Estimates for ideal, clean interfaces

Pa-3 PtAs2(110) on Fm-3m PbS(110); ML-predicted r²SCAN+rVV10; work of separation 0.9 J m-2
YGe3(001) (Cmcm)/NaLuS2(0001) (R-3m) interface; ML-predicted r²SCAN+rVV10 (remark: this method failed a lab check: work of separation); work of separation 0.8 J m-2